Machine-learning estimates for materials that may not exist

Crystal  Symmetry  Theory  Rigidity modulus [GPa]
Dy$_4$V$_6$I$_{15}$Br$_9$F$_6$  P$\bar{1}$, No. 2  ML-DFT (r2SCAN)  6.0
Pd$_5$ZnI  P4/mmm, No. 123  ML-DFT (r2SCAN)  34.1